Surrogate-model predictions for known or invented materials (not calculations)

Formula, Functional, Remark, Work of separation [J/m²]
Pb(111) on YF3(010), ML-r²SCAN+rVV10, this method failed a lab check, 0.26
Mo(110) on Y-ended YB2(11−21) (aluminium diboride structure), ML-r²SCAN+rVV10, this method failed a lab check, 3.08
Ir(111) on LiYF4(101) (scheelite structure), ML-r²SCAN+rVV10, this method failed a lab check, 0.49
Pb(001) on O-terminated PtCoO2(0001), ML-r²SCAN+rVV10, this method failed a lab check, 2.15
Pd(001) on K-ended KMgF3(001) (cubic perovskite structure), ML-r²SCAN+rVV10, this method failed a lab check, 0.43
AgMg(110) on N-ended Ti3AlN(001) (antiperovskite structure), ML-r²SCAN+rVV10, this method failed a lab check, 1.91
Sn(100) on TaC(110), ML-r²SCAN+rVV10, this method failed a lab check, 2.50
AgMg(110) on HfSi2(101), ML-r²SCAN+rVV10, this method failed a lab check, 1.99
Zn(0001) on NbO(110), ML-r²SCAN+rVV10, this method failed a lab check, 2.33
Sn(100) on ZnF2(100), ML-r²SCAN+rVV10, this method failed a lab check, 0.30
Rh(111) on N-ended MoN(11−20) (δ-MoN structure), ML-r²SCAN+rVV10, this method failed a lab check, 2.57
K(110) on ScPO4(100), ML-r²SCAN+rVV10, this method failed a lab check, 0.52